Surrogate-model predictions

P21/m ZrS3(001) on I41/amd ThSiO4(110) was studied in ML-estimated r2SCAN+rVV10, where its W_sep equals 0.3 J/m^2.